orthorhombic TiPd2Au [Pmmn, orthorhombic] by ML-r2SCAN, quasi-harmonic to first order => mean linear thermal expansion at 300 K by r2SCAN 12.1 10⁻⁶/K
orthorhombic BeInPS2O2 [Pna21, orthorhombic] by ML-r2SCAN, quasi-harmonic to first order => mean linear thermal expansion at 300 K by r2SCAN 16.5 10⁻⁶/K
monoclinic SmGa9B2Pt2Sn7Ge2SiO42 [C2/m, monoclinic] by ML-r2SCAN, quasi-harmonic to first order => mean linear thermal expansion at 300 K by r2SCAN 4.8 10⁻⁶/K
monoclinic Tl3Pb4S3I9Br2 [P21/c, monoclinic] by ML-r2SCAN+rVV10, quasi-harmonic to first order => mean linear thermal expansion at 300 K by r2SCAN 27.4 10⁻⁶/K
orthorhombic CePtGa [Pnma, orthorhombic] by ML-r2SCAN, quasi-harmonic to first order => mean linear thermal expansion at 300 K by r2SCAN 11.8 10⁻⁶/K
monoclinic Zr4Cu4GeN2O8 [C2/m, monoclinic] by ML-r2SCAN, quasi-harmonic to first order => mean linear thermal expansion at 300 K by r2SCAN 4.5 10⁻⁶/K
cubic ordered HfGe0.125Si0.875 [P4332, cubic] by ML-r2SCAN, quasi-harmonic to first order => mean linear thermal expansion at 300 K by r2SCAN 7.9 10⁻⁶/K
orthorhombic MgGa4S7 [Pmn21, orthorhombic] by ML-r2SCAN+rVV10 => mean linear thermal expansion at 300 K 8.9 ppm/K
rhombohedral CdSc2SnO6 [R3, rhombohedral] by ML-r2SCAN => mean linear thermal expansion at 300 K 6.4 ppm/K
trigonal TiVGaC [P-3m1, trigonal] by ML-r2SCAN, quasi-harmonic to first order => mean linear thermal expansion at 300 K by r2SCAN 7.6 10⁻⁶/K
triclinic SrLaAl4GaO10 [P1, triclinic] by ML-r2SCAN => mean linear thermal expansion at 300 K 7.1 ppm/K
orthorhombic MgHf2O5 [Cmcm, orthorhombic] by ML-r2SCAN, quasi-harmonic to first order => mean linear thermal expansion at 300 K by r2SCAN 5.1 10⁻⁶/K
ErPaCoB3 [P4mm] by ML-r2SCAN, quasi-harmonic to first order => mean linear thermal expansion at 300 K by r2SCAN 7.2 10⁻⁶/K
bcc chromium by ML-r2SCAN => mean linear thermal expansion at 300 K 11.1 ppm/K
hexagonal Dy2TiPtO2 [P63/mmc, hexagonal] by ML-r2SCAN, quasi-harmonic to first order => mean linear thermal expansion at 300 K by r2SCAN 9.3 10⁻⁶/K
La2Cr2C3 [C2/m] by ML-r2SCAN, quasi-harmonic to first order => mean linear thermal expansion at 300 K by r2SCAN 7.2 10⁻⁶/K
tetragonal Li2HgGeTe4 [I-42m, tetragonal] by ML-r2SCAN+rVV10 => mean linear thermal expansion at 300 K 10.6 ppm/K
tetragonal CaHf(AsO4)2 [I-4m2, tetragonal] by ML-r2SCAN, quasi-harmonic to first order => mean linear thermal expansion at 300 K by r2SCAN 4.2 10⁻⁶/K
cubic Mn3TeO [Pm-3m, cubic] by ML-r2SCAN => mean linear thermal expansion at 300 K 17.6 ppm/K
tetragonal Ni3HgCd2 [I-4m2, tetragonal] by ML-r2SCAN, quasi-harmonic to first order => mean linear thermal expansion at 300 K by r2SCAN 16.9 10⁻⁶/K
rhombohedral LaY8Al2Fe3Pt [R-3m, rhombohedral] by ML-r2SCAN, quasi-harmonic to first order => mean linear thermal expansion at 300 K by r2SCAN 10.7 10⁻⁶/K
tetragonal Hf2AsTe3 [P-4m2, tetragonal] by ML-r2SCAN, quasi-harmonic to first order => mean linear thermal expansion at 300 K by r2SCAN 12.7 10⁻⁶/K
monoclinic KTa3O8 [P21/c, monoclinic] by ML-r2SCAN, quasi-harmonic to first order => mean linear thermal expansion at 300 K by r2SCAN 7.7 10⁻⁶/K
tetragonal CaCo6B6Ru6 [P4/mmm, tetragonal] by ML-r2SCAN, quasi-harmonic to first order => mean linear thermal expansion at 300 K by r2SCAN 8.3 10⁻⁶/K
trigonal Mg4Nb2O9 [P-3c1, trigonal] by ML-r2SCAN, quasi-harmonic to first order => mean linear thermal expansion at 300 K by r2SCAN 8.5 10⁻⁶/K
monoclinic Ti2FeCoSi [Cm, monoclinic] by ML-r2SCAN, quasi-harmonic to first order => mean linear thermal expansion at 300 K by r2SCAN 8.2 10⁻⁶/K
monoclinic MnCrC [P21/c, monoclinic] by ML-r2SCAN, quasi-harmonic to first order => mean linear thermal expansion at 300 K by r2SCAN 8.6 10⁻⁶/K
monoclinic Mn3(SeO3)4 [P21/c, monoclinic] by ML-r2SCAN => mean linear thermal expansion at 300 K 9.8 ppm/K
tetragonal Cu8Sn4GeAsPdS11 [P4mm, tetragonal] by ML-r2SCAN => mean linear thermal expansion at 300 K 14.3 ppm/K
tetragonal Mn4CoAs4 [I4/m, tetragonal] by ML-r2SCAN, quasi-harmonic to first order => mean linear thermal expansion at 300 K by r2SCAN 16.3 10⁻⁶/K
tetragonal MnIr4 [I4/m, tetragonal] by ML-r2SCAN, quasi-harmonic to first order => mean linear thermal expansion at 300 K by r2SCAN 7.4 10⁻⁶/K
MoSb [P-6m2] by ML-r2SCAN => mean linear thermal expansion at 300 K 7.6 ppm/K